ML estimates for possibly hypothetical materials:

Task: estimate the ML-r2SCAN result for C14H20Br2O2 in P31.
Answer: high-frequency dielectric constant ε_∞ (r2SCAN) 2.66

Q: What does ML-HSE06+D3 give for AgTl2AsP4 in I-42m?
A: The formation energy per atom is 0.13 eV/atom.